- monoclinic PrCdB5O10 (P2_1/c, no. 14): ML-r2SCAN shifted to the HSE06 gap optical birefringence at 589 nm 0.03
- hexagonal Sr3ScN3 (P6_3/m, no. 176): ML-r2SCAN shifted to the HSE06 gap optical birefringence at 589 nm 0.4
- tetragonal Bi2OS2 (P4/nmm, no. 129): ML-r2SCAN+rVV10 shifted to the HSE06 gap optical birefringence at 589 nm 1.3
- LaCe3O4Cl4 (Amm2): ML-r2SCAN+rVV10 shifted to the HSE06 gap optical birefringence at 589 nm 0.04